Learned estimates of DFT results for possibly hypothetical materials

[ML-r2SCAN] RhNbSe2 (rhodium niobium selenide) in P63/mmc: imaginary part of the interband dielectric function at 1 eV = 22.2
[ML-r2SCAN] Co3NiGaGe3 (cobalt nickel gallium germanide) in R3: imaginary part of the interband dielectric function at 1 eV = 31.1
[ML-r2SCAN] Y2Mn3Al9 in Cmcm: imaginary part of the interband dielectric function at 1 eV = 33.3
[ML-r2SCAN] Ag7Si in Fm-3m: imaginary part of the interband dielectric function at 1 eV = 50.1
[ML-r2SCAN+rVV10] BaScTe2 (barium scandium telluride) in R-3m: imaginary part of the interband dielectric function at 1 eV = 3.61
[ML-r2SCAN] Zn4In5Ge6Pd35 in P21/m: imaginary part of the interband dielectric function at 1 eV = 43.6
[ML-r2SCAN] Sc2PdSnSi (scandium palladium tin silicide) in C2/m: imaginary part of the interband dielectric function at 1 eV = 25.8
[ML-r2SCAN] SrZrN3 (strontium zirconium nitride) in Cmcm: imaginary part of the interband dielectric function at 1 eV = 9.0
[ML-r2SCAN] intermetallic CaYIr2Zr4 in Pmm2: imaginary part of the interband dielectric function at 1 eV = 33.5
[ML-r2SCAN] intermetallic Ag2Ni2Zn in P4/mbm: imaginary part of the interband dielectric function at 1 eV = 28.4
[ML-r2SCAN] V2ZnGa5 in P-4m2: imaginary part of the interband dielectric function at 1 eV = 17.9
[ML-r2SCAN] CaYTi in P-6m2: imaginary part of the interband dielectric function at 1 eV = 34.5